Output of a DFT surrogate (not first-principles results)

With ML-r2SCAN, we obtain for the (210) surface of ZrO2 (Pca21) (from the bulk band edges) an IP of 6.76 eV.